{"formula": "ScPdSb (110)/Tm2O2S (01-11) junction", "xc": "ML-r²SCAN+rVV10 with HSE06 band edges", "remark": "4f levels left out", "conduction band offset E_c(ScPdSb) − E_c(Tm2O2S) [eV]": -0.84}
{"formula": "InAs (110)/Na5NpO6 (010) junction", "xc": "ML-r²SCAN+rVV10 with HSE06 band edges", "conduction band offset E_c(InAs) − E_c(Na5NpO6) [eV]": -0.86}